{"formula": "La8Se11S", "sg": "P3m1", "case": "at 300 K", "xc": "ML-r2SCAN+rVV10", "median speed (heat carriers) [km/s]": 1.73}
{"formula": "FrCrS2", "sg": "No. 166", "case": "temp. 300 K", "xc": "ML-DFT (r2SCAN)", "median speed (heat carriers) [km/s]": 2.15}
{"formula": "CrPSe3O", "sg": "No. 12", "case": "temp. 300 K", "xc": "ML-r2SCAN+rVV10", "median speed (heat carriers) [km/s]": 2.35}
{"formula": "InSI", "sg": "P21/c", "case": "at 300 K", "xc": "ML-r2SCAN+rVV10", "median speed (heat carriers) [km/s]": 1.23}
{"formula": "full-Heusler Li2TlBi", "case": "temp. 300 K", "xc": "ML-DFT (r2SCAN)", "median speed (heat carriers) [km/s]": 1.41}
{"formula": "NaIF", "sg": "No. 92", "case": "temp. 300 K", "xc": "ML-r2SCAN+U", "median speed (heat carriers) [km/s]": 1.59}
{"formula": "BaGa4Ta2O12", "sg": "No. 87", "case": "temp. 300 K", "xc": "ML-DFT (r2SCAN)", "median speed (heat carriers) [km/s]": 2.73}
{"formula": "TbGeSe3", "sg": "No. 14", "case": "temp. 300 K", "xc": "ML-DFT (r2SCAN)", "median speed (heat carriers) [km/s]": 1.67}
{"formula": "Ca2WN3", "sg": "No. 2", "case": "temp. 300 K", "xc": "ML-DFT (r2SCAN)", "median speed (heat carriers) [km/s]": 2.73}
{"formula": "SnSi2O6", "sg": "No. 15", "case": "temp. 300 K", "xc": "ML-DFT (r2SCAN)", "median speed (heat carriers) [km/s]": 3.68}
{"formula": "Ga2CO", "sg": "No. 166", "case": "temp. 300 K", "xc": "ML-DFT (r2SCAN)", "median speed (heat carriers) [km/s]": 3.68}
{"formula": "Li3NbTe4", "sg": "No. 215", "case": "temp. 300 K", "xc": "ML-r2SCAN+rVV10", "median speed (heat carriers) [km/s]": 1.24}
{"formula": "PuZnCd2MoO9", "sg": "R3", "case": "at 300 K", "xc": "ML-DFT (r2SCAN)", "median speed (heat carriers) [km/s]": 2.21}
{"formula": "CuGa2(AsO4)2(OH)2", "sg": "No. 2", "case": "temp. 300 K", "xc": "ML-r2SCAN+U", "median speed (heat carriers) [km/s]": 2.94}
{"formula": "CaFeAlO4", "sg": "No. 91", "case": "temp. 300 K", "xc": "ML-r2SCAN+U", "median speed (heat carriers) [km/s]": 4.31}
{"formula": "BaNi3V2O8(OH)2", "sg": "No. 166", "case": "temp. 300 K", "xc": "ML-r2SCAN+U", "median speed (heat carriers) [km/s]": 2.50}